A fitted model's guesses for known or invented materials (not first-principles results):

Q: What does ML-r2SCAN+rVV10 give for a neutral vacant Mg site in MgWMo2Se6 in Cmcm, #63 (Mg-rich regime)?
A: The formation enthalpy is 3.08 eV.

Task: estimate the ML-DFT-r2SCAN result for Zr3PbC2Bi(111) surface in P2/m, #10.
Answer: workfunction 3.87 eV

Q: What does ML-r2SCAN+rVV10 give for the (001) surface of Ni3AgAs3 in C2/m?
A: The surface energy σ is 0.96 J m-2.

Q: What does ML-DFT-r2SCAN give for a neutral vacant Pt site in HfPt2Ge2 in P4/nmm, #129 (Pt-rich regime)?
A: The formation enthalpy is 0.71 eV.

Q: What does ML-DD-RSH-CAM give for Ta substituting for Nb in LuNbO4 (lutetium orthoniobate) in P2/c, #13 (remark: further charges may be stable)?
A: The (+/0) donor level above the valence band is 1.39 eV.

Q: What does ML-r2SCAN+U give for YCo(BO3)2(011) surface in P2/c, #13?
A: The surface energy σ is 1.14 J m-2.

Task: estimate the ML model of a dielectric-dependent hybrid+SOC result for the β-Al0.25In0.25Ga1.5O3/β-(AlxGa1−x)2O3 (x = 0.625) heterojunction on β-Ga2O3(−201) (remark: this method failed a lab check).
Answer: CBO (β-Al1.25Ga0.75O3 relative to β-Al0.25In0.25Ga1.5O3) 0.90 eV

Task: estimate the ML-DFT-r2SCAN result for CaTi2CoPt in I4mm, #107.
Answer: ΔE_f -0.48 eV per atom